Surrogate-model predictions

1. NiAl(110) on MoO2(100) (tugarinovite structure): ML-predicted r2SCAN+rVV10 (remark: this method has passed no lab check, and failed one on pairs that react) work of separation 1.8 J m-2
2. rhombohedral MnTiO3(01-12)/cubic Cu3NbS4(110) interface: ML-predicted r2SCAN+rVV10 work of separation 0.7 J m-2
3. SiO2(101) [I-42d]/rhombohedral Fe2O3(0001) interface: ML-predicted r2SCAN+rVV10 work of separation 2.5 J m-2
4. tetragonal WB(112)/orthorhombic ThS2(100) interface: ML-predicted r2SCAN+rVV10 (remark: this method failed a lab check: work of separation) work of separation 1.6 J m-2
5. trigonal Ti3O(10-10)/B2 ErMg(111) interface: ML-predicted r2SCAN+rVV10 work of separation 2.8 J m-2
6. I4/mmm In(001) on Fm-3m ScSb(100): ML-predicted r2SCAN+rVV10 work of separation 0.8 J m-2
7. interface between Ru(0001) and LaScO3(010) (orthorhombic perovskite structure): ML-predicted r2SCAN+rVV10 (remark: this method failed a lab check: a work of adhesion's change between two substrates) work of separation 1.5 J m-2
8. cubic BaSe(100)/half-Heusler YPtSb(100) interface: ML-predicted r2SCAN+rVV10 work of separation 1.2 J m-2
9. Cmcm VB(010) on P63/mmc LaSeF(10-10): ML-predicted r2SCAN+rVV10 (remark: this method failed a lab check: work of separation) work of separation 0.9 J m-2
10. L10 MnPt(001)/cubic Cu3Au(100) interface: ML-predicted r2SCAN+rVV10 work of separation 3.1 J m-2
11. defect chalcopyrite ZnIn2Te4(100)/orthorhombic InI(001) interface: ML-predicted r2SCAN+rVV10 work of separation 0.2 J m-2
12. cubic LuRh2(100)/bcc Mo(110) interface: ML-predicted r2SCAN+rVV10 work of separation 4.4 J m-2
13. orthorhombic Ca2Si(011)/cubic Rb2Te(110) interface: ML-predicted r2SCAN+rVV10 work of separation 0.5 J m-2
14. monoclinic TaSb2(001)/α-Cr2O3(01-12) interface: ML-predicted r2SCAN+rVV10 (remark: this method failed a lab check: work of separation) work of separation 2.8 J m-2
15. NaCl-type HoAs(100)/tetragonal Hf2Si(101) interface: ML-predicted r2SCAN+rVV10 work of separation 2 J m-2
16. Pm-3m HoRh(100) on P21/c Pd7Se2(001): ML-predicted r2SCAN+rVV10 work of separation 3.6 J m-2